formula	functional	remark	band offset CBM(GaAs₀.₆₂₅P₀.₃₇₅) − CBM(GaP₀.₅₆₂₅Sb₀.₄₃₇₅) [eV]
GaP0.5625Sb0.4375/GaAs0.625P0.375 on GaAs(001)	ML-HSE06 + spin-orbit coupling	this method failed a lab check	-0.15